Machine-learning estimates for known or invented materials:

| Compound | Method | Remark | Refractive index at 633 nm |
|---|---|---|---|
| melt-quenched amorphous 53Al$_{2}$O$_{3}$–30Y$_{2}$O$_{3}$–17La$_{2}$O$_{3}$ (mol%) | ML-r2SCAN with HSE06's shift | a learned potential made the glass; this method failed a lab check | 1.844 |